Estimates, from a fitted model

# ML-estimated elastic stiffness constant C11 [gigapascals]
Ru₀.₉₃Cu₀.₀₇: 514
Pt3C0.15N0.85: 320
Ta₀.₅₃W₀.₄₇ (space group Im3̄m): 370
CsBrF₄ (space group I4/mcm): 20
Mn3In2(GeO4)3: 240
SrZn4Sb12: 78
BiTi₀.₇Nb₀.₃O₃: 180
Fe₂In₃Rb₂: 40